Calculated results with some random noise added

Crystal  Space group  Case  Functional  Remark  Result
TaN  P-6m2  As migration by the vacancy mechanism, WC-type, on N's site, paired with a vacancy of N  approximate r²SCAN  -  migration energy for two-dimensional diffusion in the (0 0 1) plane 5.31 eV
Y₃Al₅O₁₂  Ia-3d, #230  Ca hopping between interstitial positions, garnet, +2 charge state  approximate HSE06  -  three-dimensional migration energy 0.93 eV
alpha-Al₂O₃  R-3c, #167  O-site C paired with Al-site Zr (C_O–Zr_Al)  approximate HSE06  C_O–Zr_Al(-3) has rearranged away from the named sites; the host may rearrange around C_O–Zr_Al(-3)  binding energy for E_F at the CBM (energy released on pairing) -0.26 eV
cubic CaF₂  -  Ca-site La paired with H in an interstitial position (La_Ca–Hᵢ)  approximate HSE06  the host may rearrange around La_Ca–H_i(-2); the host may rearrange around La_Ca(-1)  binding energy for (La_Ca–Hᵢ)²⁻ from La_Ca⁻ + Hᵢ⁻ (energy released on pairing) 0.45 eV
In₂O₃  Ia-3, #206  Zr hopping between interstitial positions, bixbyite, +4 charge state  approximate HSE06  In r2SCAN a form with the displaced host atom further from the guest, or the host further rearranged, lies up to 0.8 eV below the lowest compact form; The lowest form's or the saddle's largest moves, in the smaller cell and then in HSE06, add up to over 0.8 Å, so HSE06's value is less sure  three-dimensional migration energy 1.52 eV
Si₃N₄  P6₃/m, #176  As hopping between interstitial positions, β-phase, +1 charge state  approximate HSE06  -  migration barrier along [0 0 1] 0.29 eV
TiO2  P42/mnm  Cr migration by the interstitial mechanism, rutile, charge +3, unpaired electrons: 3  approximate r²SCAN  By the program's test, r2SCAN's top is a crossing of two electronic states, and not a smooth saddle  migration barrier along [0 0 1] 1.88 eV
GaN  -  Ga-site Si paired with a Ga vacancy (Si_Ga–V_Ga)  approximate HSE06  -  binding energy for (Si_Ga–V_Ga)⁻ from Si_Ga⁺ + V_Ga²⁻ (energy released on pairing) 1.55 eV
HfZrO₄  Pc, #7  O-site C paired with Hf-site W (C_O–W_Hf), chemically ordered alloy  approximate HSE06  some electrons of C_O–W_Hf(-4) may be the host's own; some electrons of C_O–W_Hf(-5) may be the host's own  trap level E_t − E_v (4−/5−) 4.96 eV
wurtzite AlN  P63mc  C on N's site next to a vacancy of N  approximate HSE06  -  trap level E_t − E_v (−/2−) 5.34 eV
4H-SiC  -  C-site P paired with N in an interstitial position (P_C–Nᵢ)  approximate HSE06  N_i can rearrange into a lower defect  binding energy for neutral defects (energy released on pairing) 1.87 eV
alpha-quartz GeO₂  P3₁21, #152  Ge-site Hf paired with H in an interstitial position (Hf_Ge–Hᵢ)  approximate HSE06  -  binding energy for neutral defects (energy released on pairing) -0.17 eV
ferroelectric orthorhombic HfO₂  -  O-site N (N_O)  approximate HSE06  -  trap level E_t − E_v (2+/+) 1.81 eV
baddeleyite (ZrO₂)  -  O-site N paired with Zr-site Ti (N_O–Ti_Zr)  approximate HSE06  N_O–Ti_Zr(+7) may not be converged; N_O–Ti_Zr(+5) may not be converged  trap level E_t − E_v (7+/5+) 0.02 eV
monoclinic Ga₂O₃  -  O-site S paired with Ga-site Ti (S_O–Ti_Ga)  approximate HSE06  -  binding energy for (S_O–Ti_Ga)⁺ from S_O⁰ + Ti_Ga⁺ (energy released on pairing) -0.25 eV
Ni  -  migration of the In_Ni–V_Ni pair  approximate r²SCAN  -  three-dimensional migration energy 1.33 eV